Surrogate-model predictions

Crystal & Functional & Remark & Result \\
\hline
B1 KI(100) covered by cubic Ca(111) & surrogate r2SCAN+rVV10 & this method failed a lab check: work of separation & work of separation per unit area 0.22 J/m^2 \\
Cmcm HfTe5(021) on Pbcm TlF(001) & surrogate r2SCAN+rVV10 & this method failed a lab check: work of separation & work of separation per unit area 0.26 J/m^2 \\
cubic HoTe(100) covered by tetragonal YSi$_{2}$(001) & surrogate r2SCAN+rVV10 & - & work of separation per unit area 1.23 J/m^2 \\
P63/mcm Ti5Si3(10-10) on Fm-3m Mg2Si(110) & surrogate r2SCAN+rVV10 & this method failed a lab check: work of separation & work of separation per unit area 2.46 J/m^2 \\
Fm-3m Ni(100) on Pbca HfO2(010) & surrogate r2SCAN+rVV10 & this method failed a lab check: work of separation & work of separation per unit area 2.02 J/m^2 \\
cubic TiIr$_{3}$(111) covered by face-centered cubic Ag(100) & surrogate r2SCAN+rVV10 & - & work of separation per unit area 2.89 J/m^2 \\
P63/mmc Mg(10-10) on Pm-3m HoHg(100) & surrogate r2SCAN+rVV10 & - & work of separation per unit area 1.78 J/m^2 \\
tetragonal TiGa$_{3}$(001) covered by hexagonal Ru(10-10) & surrogate r2SCAN+rVV10 & - & work of separation per unit area 4.79 J/m^2 \\
rhombohedral KErS$_{2}$(10-14) covered by tetragonal Ba$_{2}$CaWO$_{6}$(112) & surrogate r2SCAN+rVV10 & - & work of separation per unit area 0.81 J/m^2 \\
TaN(11-20) (P-6m2) covered by cubic ScAs(100) & surrogate r2SCAN+rVV10 & - & work of separation per unit area 2.14 J/m^2 \\
CuZn(110) on HfO2(100) (polar orthorhombic hafnia structure) & surrogate r2SCAN+rVV10 & this method failed a lab check: a work of adhesion's change between two substrates & interface separation energy 0.96 J/m^2 \\
A15 Cr$_{3}$Si(110) covered by body-centered cubic Nb(110) & surrogate r2SCAN+rVV10 & - & work of separation per unit area 5.33 J/m^2 \\
I4/mmm WSi2(001) on I4/mmm Y2BiO2(001) & surrogate r2SCAN+rVV10 & - & work of separation per unit area 2.78 J/m^2 \\
cubic RbCl(110) covered by α-Ta(110) & surrogate r2SCAN+rVV10 & this method failed a lab check: work of separation & work of separation per unit area 0.48 J/m^2 \\
P63/mmc Co(10-10) on Fm-3m LaS(100) & surrogate r2SCAN+rVV10 & - & work of separation per unit area 2.42 J/m^2 \\
4H SiC(0001)A covered by cubic LaMg$_{2}$(111) & surrogate r2SCAN+rVV10 & this method failed a lab check: work of separation & work of separation per unit area 4.41 J/m^2 \\
orthorhombic InPO$_{4}$(011) covered by tetragonal Hf$_{3}$Te$_{2}$(001) & surrogate r2SCAN+rVV10 & this method failed a lab check: work of separation & work of separation per unit area 0.43 J/m^2 \\
rhombohedral Al$_{2}$O$_{3}$(01-12) covered by cubic FeNi$_{3}$(100) & surrogate r2SCAN+rVV10 & this method failed a lab check: work of separation & work of separation per unit area 2 J/m^2 \\
hexagonal Re(10-10) covered by tetragonal TaP(001) & surrogate r2SCAN+rVV10 & - & work of separation per unit area 5.59 J/m^2 \\
orthorhombic Cs$_{2}$P$_{3}$(001) covered by trirutile-type Bi$_{2}$MgO$_{6}$(100) & surrogate r2SCAN+rVV10 & - & work of separation per unit area 0.85 J/m^2 \\
NaCl-type TbN(100) covered by orthorhombic perovskite NaMgF$_{3}$(010) & surrogate r2SCAN+rVV10 & - & work of separation per unit area 0.89 J/m^2 \\
hexagonal Zr$_{5}$Si$_{3}$(10-10) covered by orthorhombic CuTe(001) & surrogate r2SCAN+rVV10 & - & work of separation per unit area 2.14 J/m^2 \\
orthorhombic P$_{2}$O$_{5}$(100) covered by hexagonal LiPd(10-11) & surrogate r2SCAN+rVV10 & this method failed a lab check: work of separation & work of separation per unit area 0.84 J/m^2 \\
K(110)/V$_{2}$C(110) (ζ-Fe2N structure) stack & surrogate r2SCAN+rVV10 & this method has passed no lab check, and failed one on pairs that react & interface separation energy 1.02 J/m^2 \\
Fd-3m YIr2(100) on Fm-3m ScSb(100) & surrogate r2SCAN+rVV10 & - & work of separation per unit area 2.32 J/m^2 \\
P63/mmc Ta2GaC(0001) on Pm-3m TbHg(100) & surrogate r2SCAN+rVV10 & - & work of separation per unit area 3.46 J/m^2 \\
Pca21 HfO2(100) on Fm-3m LiI(110) & surrogate r2SCAN+rVV10 & - & work of separation per unit area 0.7 J/m^2 \\
6H SiC(10-10) covered by cubic FeRh(100) & surrogate r2SCAN+rVV10 & this method failed a lab check: work of separation & work of separation per unit area 4.61 J/m^2 \\
L12-ordered CuAu$_{3}$(100) covered by hexagonal Ru(0001) & surrogate r2SCAN+rVV10 & - & work of separation per unit area 3.65 J/m^2 \\
R-3c LaAlO3(01-12) on Fm-3m Cs2SnCl6(100) & surrogate r2SCAN+rVV10 & - & work of separation per unit area 0.37 J/m^2 \\
CsCl-type ErMg(100) covered by orthorhombic Pd$_{3}$S(001) & surrogate r2SCAN+rVV10 & - & work of separation per unit area 4.36 J/m^2 \\
rhombohedral NdAlO$_{3}$(0001) covered by L12 VRh$_{3}$(111) & surrogate r2SCAN+rVV10 & this method failed a lab check: work of separation & work of separation per unit area 1.63 J/m^2 \\